Neural-network predictions for possibly hypothetical materials (not simulated directly).

We ran ML-DFT (r2SCAN) on amorphous (ZrO2)0.7(TiO2)0.3 (remark: a learned potential made the glass) and found that its static dielectric constant is 25.4.
We ran ML-DFT (r2SCAN) on amorphous Sn27Ge24Te17Se32 (remark: a learned potential made the glass) and found that its static dielectric constant is 33.6.
We ran ML-DFT (r2SCAN) on amorphous (Al2O3)0.512(TiO2)0.372(Bi2O3)0.039(ZrO2)0.078 (remark: a learned potential made the glass) and found that its static dielectric constant is 14.0.
We ran ML-DFT (r2SCAN) on amorphous Sn4Ge23Te58S15 (remark: a learned potential made the glass) and found that its static dielectric constant is 24.3.